Rough figures, taken from calculations and perturbed at random

- monoclinic Ga2O3, complex of calcium replacing a gallium atom and a H_i interstitial: approximate HSE06 defect-pair binding energy for Ca_Ga(0) + H_i(+1) → Ca_Ga–H_i(+1) 0.49 eV
- wurtzite ZnO, 1NN complex of the In-on-Zn substitution with Ga substituting for Zn: approximate HSE06 E_B (neutral) -0.98 eV